Machine-learning estimates, not calculations

{"formula": "CaMoO4 (101) [I4_1/a] on MgSiN2 (100) [Pna2_1]", "xc": "ML-r2SCAN+rVV10", "work of separation [J/m2]": 1.12}
{"formula": "Ti4O5 (101) [I4/m] on Bi (0001) [R-3m]", "xc": "ML-r2SCAN+rVV10", "work of separation [J/m2]": 1.68}
{"formula": "SrPd2 (110) [Fd-3m] on BaTiO3 (110) [P4mm]", "xc": "ML-r2SCAN+rVV10", "remark": "this method failed a lab check: work of separation", "work of separation [J/m2]": 1.35}
{"formula": "Im-3m Ta(110) on P63/mmc CuS(0001)", "xc": "ML-r2SCAN+rVV10", "work of separation [J/m2]": 4.18}
{"formula": "P63/mmc Hf(10-10) on Ccce AuSn4(010)", "xc": "ML-r2SCAN+rVV10", "work of separation [J/m2]": 2.73}
{"formula": "SrSn (111) [Cmcm] on SrNb2O6 (010) [P2_1/c]", "xc": "ML-r2SCAN+rVV10", "remark": "this method failed a lab check: work of separation", "work of separation [J/m2]": 0.89}
{"formula": "Pnma TiB(001) on Im-3m Nb(110)", "xc": "ML-r2SCAN+rVV10", "work of separation [J/m2]": 4.64}
{"formula": "P63/mmc Ti(0001) on R-3m Ti5Al2C3(0001)", "xc": "ML-r2SCAN+rVV10", "work of separation [J/m2]": 4.42}
{"formula": "TaB2 (0001) [P6/mmm] on Ti2N (110) [P4_2/mnm]", "xc": "ML-r2SCAN+rVV10", "work of separation [J/m2]": 5.38}
{"formula": "MoC (10-10) [P-6m2] on NaTmS2 (10-14) [R-3m]", "xc": "ML-r2SCAN+rVV10", "remark": "this method failed a lab check: work of separation", "work of separation [J/m2]": 1.28}
{"formula": "C-ended Ti3AlC (111)/Re (0001) interface", "xc": "ML-r2SCAN+rVV10", "remark": "this method has passed no lab check, and failed one on pairs that react", "work of separation [J/m2]": 5.55}
{"formula": "BaMoO4 (101) [I4_1/a] on WS2 (0001) [P6_3/mmc]", "xc": "ML-r2SCAN+rVV10", "work of separation [J/m2]": 0.3}
{"formula": "Cmcm NiB(010) on P63/mmc Nb2GaC(0001)", "xc": "ML-r2SCAN+rVV10", "work of separation [J/m2]": 4.48}
{"formula": "HfH2 (112) [I4/mmm] on PtP2 (110) [Pa-3]", "xc": "ML-r2SCAN+rVV10", "remark": "this method failed a lab check: work of separation", "work of separation [J/m2]": 2.96}
{"formula": "Ti-ended Ti5Si3 (10−11)/La (111) interface", "xc": "ML-r2SCAN+rVV10", "remark": "this method has passed no lab check, and failed one on pairs that react", "work of separation [J/m2]": 2.6}
{"formula": "BaWO4 (101) [I4_1/a] on BaNiO3 (10-10) [P6_3/mmc]", "xc": "ML-r2SCAN+rVV10", "work of separation [J/m2]": 0.65}